* Ba2Sr3Au2 (space group C2/m), Ba migration by the interstitial mechanism, path: the easiest: ML-r2SCAN on a learned potential's paths activation energy for migration 0.32 eV
* YAsS3 (space group Pnma, no. 62), Y vacancy migration, ion charge: 3, path: the easiest: ML-HSE06 on a learned potential's paths activation energy for migration 1.18 eV
* SrZr2O5 (space group C2, no. 5), Sr vacancy migration, ion charge: 2, path: the easiest: ML-HSE06 on a learned potential's paths activation energy for migration 2.21 eV
* Ca4Te3S (space group P4/mmm, no. 123), Ca vacancy migration, ion charge: 2, path: the easiest: ML-HSE06 on a learned potential's paths activation energy for migration 1.19 eV
* ZnGa2SnN4 (space group I-42m, no. 121), N vacancy migration, ion charge: -3, path: the easiest: ML-HSE06 on a learned potential's paths activation energy for migration 1.83 eV
* BaWO4 (space group I41/a), Ba migration by the vacancy mechanism, charge: 2, path: the easiest: ML-r2SCAN on a learned potential's paths activation energy for migration 1.54 eV
* Ta3MnC2 (space group P63/mmc, no. 194), Mn vacancy migration, path: the easiest: ML-r2SCAN on a learned potential's paths activation energy for migration 1.97 eV
* PrCo4Li (space group P6/mmm, no. 191), Co vacancy migration, path: the easiest: ML-r2SCAN on a learned potential's paths activation energy for migration 0.96 eV
* Ca5P4 (space group Cmce), Ca migration by the vacancy mechanism, charge: 2, path: the easiest: ML-r2SCAN on a learned potential's paths activation energy for migration 0.86 eV
* Sr3PtP2 (space group Pnma), Sr migration by the interstitial mechanism, path: the easiest: ML-r2SCAN on a learned potential's paths activation energy for migration 0.57 eV
* Ga2Si4O11 (space group P1, no. 1), Ga vacancy migration, ion charge: 3, path: the easiest: ML-HSE06 on a learned potential's paths activation energy for migration 1.54 eV
* SbAs2S4 (space group P1, no. 1), As vacancy migration, ion charge: 1, path: the easiest: ML-r2SCAN+rVV10 on a learned potential's paths activation energy for migration 0.77 eV